compound, space group, theory, formation energy per atom [eV per atom]
HoRu2In7, I4/mmm, ML-r²SCAN, -0.29
Pd3PtSb, C2/m, ML-r²SCAN, -0.29
Ir4GeAs3, Pmm2, ML-r²SCAN, -0.25
In4Si12C15, I-43m, ML-HSE06, -0.02
Li11Pd8O13, P-62m, ML-r2SCAN+rVV10, -1.41
Li3Rh2Ge, Imma, ML-r²SCAN, -0.43
Fe2C6Ir, C2/m, ML-r²SCAN, 0.26
BeInAlSiS6, P1, ML-r²SCAN, -0.92